Estimates from a network trained on simulations for materials that may not exist (not first-principles results):

Calculations on the 1T-TaS2–1L-MoTe2 interface with ML-r2SCAN+rVV10 yield a rigid work of separation of 0.34 J m-2.
With ML-r2SCAN+rVV10, we obtain for monolayer SnSe2 on Mg(10-10) a rigid work of separation of 5.85 J m-2.
With ML-r2SCAN+rVV10, we obtain for the MoSi2(110)–1L-GaTe interface a rigid work of separation of 0.81 J m-2.
With ML-r2SCAN+rVV10, we obtain for monolayer SnSe on Pd(100) a rigid work of separation of 2.52 J m-2.